At the ML-r2SCAN+rVV10 level, Ag2Sc5Tb10LiSe24 (R-3, No. 148) shows a modulus of rigidity of 22.1 GPa.
At the ML-r²SCAN level, Au9MnMg2 (P4/mmm, No. 123) shows a formation enthalpy of -0.33 eV per atom.
According to ML-r²SCAN, CdSe (Fm-3m, No. 225) has an electron-phonon resistivity at 300 K of 69 μΩ cm.
At the ML-r2SCAN+rVV10 with HSE06 band edges level, monolayer ZrS2 on RhTe2 (remark: this method failed a lab check) shows an electron barrier height of 0.31 eV.
At the ML-r²SCAN level, Ag4GaTa3Ca9O18 (R-3, No. 148) shows a K0 of 114 GPa.
According to ML-r²SCAN, a crystalline ScTaN2 gate on a-HfO2 (remark: a learned potential made the glass; this method failed a lab check) has an effective work function of the metal on the dielectric of 3.55 eV.
At the ML-r2SCAN+rVV10 level, potassium (110) in contact with cobalt disilicide (110) (remark: this method failed a lab check) shows a reversible work per unit area to separate the interface into two free surfaces of 1.31 J m-2.
According to ML-r²SCAN, the (131) surface of Ni3InPt2 (Cmmm) has an Ead of O using r²SCAN of 0.26 eV.
At the ML-r2SCAN with HSE06 band edges level, the point defect In_{Al} in AlCaSiO4Cl (C2/c, No. 15) (remark: further charges may be stable) shows a trap level Et − Ev (0/1+) of 0.96 eV.
At the ML-r2SCAN with HSE06 band edges level, the point defect C_{O} in Fe3Al2TiO9 (P-6, No. 174) (optimal growth conditions for forming the defect) (remark: further charges may be stable) shows a defect formation enthalpy with the Fermi energy at midgap of 4.53 eV.
At the ML-r²SCAN level, Ti2NiGa4Ge2 (I4/mmm) shows an electron-phonon resistivity at 300 K of 29.4 μΩ cm.
According to ML-r²SCAN, a dilute Fe solute in Mg (Fm-3m) has a heat of solution ΔH_sol from the pure element of 1.00 eV.
At the ML-r²SCAN level, Ta0.75Bi0.15Hf0.06Ba0.04O2.26 glass (remark: a learned potential made the glass) shows a low-frequency dielectric constant of 20.4.
At the ML-r²SCAN level, AuPdCu3Zn5Ti2Sr4 (I4mm, No. 107) shows an estimated band gap of 0.00 eV.
According to ML-r²SCAN, CoMn2 (I4_1/amd, No. 141) has a modulus of rigidity of 87 GPa.
At the ML-r2SCAN+rVV10 with HSE06 band edges level, cubic gallium phosphide (110) on a cubic zinc gallate (111) substrate, lattice match 2 shows a VBO (film − the substrate) of 2.26 eV.
According to ML-HSE06 + spin-orbit coupling, the junction between CdxMg1−xTe (x = 0.3125) and ZnxCd1−xTe (x = 0.1875), strained to Hg0.3125Mg0.6875Te (001) (remark: this method failed a lab check) has a CBO (second layer − the first layer) of -0.57 eV.
According to ML-HSE06, Zn2Li4P2S (10-12) (P-3m1, No. 164) (from the bulk band edges) has an IP of 4.33 eV.
According to ML-r2SCAN+rVV10, Zn2Sr2BaGe2 (I4_1/amd, No. 141) has a K0 of 39.4 GPa.
At the ML-r2SCAN+rVV10 level, Ge2MoO7 (P2_1/c, No. 14) shows a K0 of 59 GPa.
At the ML-r²SCAN level, Sn2Zn2Ir12Sc4Cs (I4/mmm, No. 139) shows a K0 of 94 GPa.
According to ML-r2SCAN with HSE06 band edges, Al on Mg's site in MgZn3Se4 (I-42m) (remark: further charges may be stable) has a trap level Et − Ev (0/1+) of 2.66 eV.
According to ML-r²SCAN, Zn3AgY2 (P-3m1, No. 164) has an electron-phonon resistivity at 300 K of 57 μΩ cm.
According to ML-r2SCAN+U, ZrCoMgO4 (C2, No. 5) (remark: without LO-TO splitting) has an ω_max(Γ) of 668 cm-1.